Surrogate-model predictions for materials that may not exist:

1. C28H28Cu2I2N6S2 in P-1, (01-1) surface, from the bulk band edges: ML-HSE06 ionisation energy 5.21 eV
2. Ge15 P1 Sb7 Sr39 in P4mm, tetragonal: ML-r²SCAN predicted band gap 0.14 eV
3. Ac1 La1 Sb2 in Pbcm, orthorhombic: ML-optB86b-vdW E_form -1.24 eV per atom
4. Gd2GeCl2 in P-3m1: ML-r²SCAN+rVV10 E_form -1.91 eV per atom
5. amorphous barium scandium silicon oxide (Ba₀.₅₉Sc₀.₂₂Si₀.₁₉O₁.₃): ML-r²SCAN (remark: a learned potential made the glass) static dielectric constant ε0 14.9
6. monolayer HfSe₂/TaC(100): ML-r²SCAN+rVV10 unrelaxed work of separation W_sep 0.92 J m⁻²
7. film of Cu(111) on AlF₃(112̄0): ML-r²SCAN+rVV10 with HSE06 band edges ΦBn 1.78 eV
8. B4 Cu8 F1 I3 N8 in Pnma, orthorhombic: ML-r²SCAN electronic dielectric constant 5.45
9. Dy3Ho2Ga6Sn4Pd5 in P-3m1: ML-r²SCAN bulk modulus B0 94 GPa
10. a-SiN₀.₁₇₆ (2.238 g/cc): ML-r²SCAN+rVV10 (remark: a learned potential made the glass) elastic modulus 117 GPa
11. α-W(111) contact to NaF(100): ML-r²SCAN+rVV10 with HSE06 band edges (remark: this method failed a lab check) ΦBn 2.23 eV
12. largely disordered Pb3Ti on amorphous Al2O3: ML-r²SCAN (remark: a learned potential made the glass; this method failed a lab check) EWF 3.91 eV
13. Ba3YCu2O8 in Pm: ML-r²SCAN+U E_form -2.28 eV per atom
14. ScGa2N3 in Cmc21: ML-r²SCAN electronic dielectric constant 5.89
15. amorphous Si35La36Hf29 oxide: ML-r²SCAN (remark: a learned potential made the glass) static dielectric constant ε0 15.0
16. Nb₀.₉Zr₀.₁O₂.₄₅/GaN insulator-semiconductor interface: ML-r²SCAN with hybrid band edges (remark: a learned potential made the glass; this method failed a lab check) conduction band offset (barrier for electrons) 0.80 eV
17. In24 O48 Se3 Te1 in R3̄, rhombohedral, (101̄1) slab: ML-r²SCAN surface energy per unit area 1.01 J m⁻²
18. ZnSiAs2 in I-42d: ML-r²SCANh static εr 11.8
19. Cl4 Ge1 Na2 in Pnma, orthorhombic, (101) slab: ML-r²SCAN+rVV10 surface energy per unit area 0.25 J m⁻²
20. ZrIr₃(100) contact to Cu₃VSe₄(100): ML-r²SCAN+rVV10 with HSE06 band edges (remark: this method failed a lab check) ΦBn 0.64 eV
21. HfNb3O6 in P-1: ML-r²SCAN (remark: without LO-TO splitting) ω_max(Γ) 746 cm⁻¹
22. Cr(110) on MgB-ended MgB2(10−14) (aluminium diboride structure): ML-r²SCAN+rVV10 (remark: this method failed a lab check) work of separation 3.13 J m⁻²
23. Mn4IrPd3 in P4mm, (001) surface: ML-r²SCAN WF 4.37 eV
24. O14 Sb4 Sn1 Ti1 in Cmmm, orthorhombic: ML-HSE06 predicted band gap 3.15 eV
25. AgCl(111)/BeSe(111)A stack, coincidence cell 2: ML-r²SCAN+rVV10 (remark: this method failed a lab check) work of separation 1.10 J m⁻²
26. N17 S1 Ti16 Zn1 in P6̄m2, hexagonal: ML-r²SCAN plasma energy 3.24 eV
27. GaAs–AlSb₀.₆₂₅As₀.₃₇₅ heterointerface, pseudomorphic on ZnTe(001): ML-HSE06 with spin–orbit coupling (remark: this method failed a lab check) conduction band offset (AlAs₀.₃₇₅Sb₀.₆₂₅ relative to GaAs) 0.89 eV
28. fcc palladium, isolated Sr solute atom: ML-r²SCAN enthalpy of dissolution of the solute from its elemental form -0.58 eV
29. HfSi(001)/cubic ZrO₂(111) stack: ML-r²SCAN+rVV10 (remark: this method failed a lab check) work of separation 1.44 J m⁻²
30. LiPa2TaO8 in P2: ML-r²SCAN elastic shear modulus 60 GPa
31. molybdenum monoboride (MoB) in Cmcm, orthorhombic, (111) slab: ML-RPBE OH adsorption energy using the revised PBE functional of Hammer, Hansen and Nørskov -0.40 eV
32. H6 N1 O2 P1 in P1̄, triclinic, (113) slab: ML-r²SCAN surface energy per unit area 0.14 J m⁻²